formula; functional; remark; result
amorphous Si-Se-S (35 at.% Se and 21 at.% S, balance Si); ML-r2SCAN+D3; a learned potential made the glass; estimated bandgap energy with band tails omitted 2.22 eV
amorphous aluminum niobium oxide (Al₀.₉₅Nb₀.₀₅O₁.₅₅); ML-HSE06; a learned potential made the glass; estimated band gap (tail states included) 4.81 eV
amorphous strontium aluminum germanium oxide (Sr₀.₆₅Al₀.₂₁Ge₀.₁₄O₁.₂₄₅); ML-HSE06; a learned potential made the glass; estimated band gap (tail states included) 4.41 eV
amorphous silicon aluminum titanium oxide (Si₀.₅₂Al₀.₄Ti₀.₀₈O₁.₈); ML-r²SCAN; a learned potential made the glass; estimated band gap (tail states included) 3.18 eV
amorphous Sb64Ta19Mg17 oxynitride with 36% N; ML-HSE06; a learned potential made the glass; estimated band gap (tail states included) 2.80 eV
amorphous Si17Ge25S58; ML-r2SCAN+D3; a learned potential made the glass; estimated bandgap energy with band tails omitted 2.23 eV
amorphous S-As-Si (9 at.% As and 7 at.% Si, balance S); ML-HSE06; a learned potential made the glass; estimated bandgap energy with band tails omitted 3.17 eV
amorphous MgSiON (22.1 at.% Mg, 20.4 at.% Si, 46.6 at.% O and 10.9 at.% N); ML-HSE06; a learned potential made the glass; estimated band gap (tail states included) 4.34 eV
amorphous Sb-Ge (18 at.% Ge, balance Sb); ML-HSE06; a learned potential made the glass; estimated bandgap energy with band tails omitted 1.25 eV
amorphous As57Ta31Ti12 oxide; ML-HSE06; a learned potential made the glass; estimated band gap (tail states included) 4.41 eV
amorphous silicon yttrium lanthanum oxide (Si₀.₅₂Y₀.₃₃La₀.₁₅O₁.₇₆); ML-HSE06; a learned potential made the glass; estimated band gap (tail states included) 5.75 eV
amorphous Ga19Te38Si43; ML-r2SCAN+D3; a learned potential made the glass; estimated bandgap energy with band tails omitted 1.37 eV
amorphous silicon yttrium aluminum oxide (Si₀.₄₂Y₀.₃₉Al₀.₁₉O₁.₇₁); ML-r²SCAN; a learned potential made the glass; estimated band gap (tail states included) 4.61 eV
amorphous Sb36Te64; ML-HSE06; a learned potential made the glass; estimated bandgap energy with band tails omitted 1.16 eV
amorphous As34Ga8Ge15S43; ML-HSE06; a learned potential made the glass; estimated bandgap energy with band tails omitted 2.16 eV
amorphous Se-Si-Sb (12 at.% Si and 10 at.% Sb, balance Se); ML-HSE06; a learned potential made the glass; estimated bandgap energy with band tails omitted 2.09 eV
amorphous Te-Ge-Si-Ga (29 at.% Ge, 6 at.% Si and 5 at.% Ga, balance Te); ML-HSE06; a learned potential made the glass; estimated bandgap energy with band tails omitted 1.33 eV
amorphous SiScAlON (30.5 at.% Si, 3.4 at.% Sc, 3.8 at.% Al, 43.6 at.% O and 18.7 at.% N); ML-r²SCAN; a learned potential made the glass; estimated band gap (tail states included) 3.26 eV
amorphous La50Si44Y6 oxide; ML-HSE06; a learned potential made the glass; estimated band gap (tail states included) 5.64 eV
amorphous As14Se66Te20; ML-HSE06; a learned potential made the glass; estimated bandgap energy with band tails omitted 1.73 eV
amorphous Te-Ge-S-Sb (27 at.% Ge, 21 at.% S and 9 at.% Sb, balance Te); ML-r2SCAN+D3; a learned potential made the glass; estimated bandgap energy with band tails omitted 1.17 eV
amorphous Sb7Ge7S86; ML-r2SCAN+D3; a learned potential made the glass; estimated bandgap energy with band tails omitted 2.13 eV
amorphous Al42La36Sb22 oxide; ML-HSE06; a learned potential made the glass; estimated band gap (tail states included) 4.76 eV
amorphous Si63Al37 oxynitride with 40% N; ML-HSE06; a learned potential made the glass; estimated band gap (tail states included) 4.48 eV